ZnNiMnF6 in C2/m, #12 was studied in ML-r2SCAN+U, where its vibrational free energy at 100 K equals 46.7 meV per atom.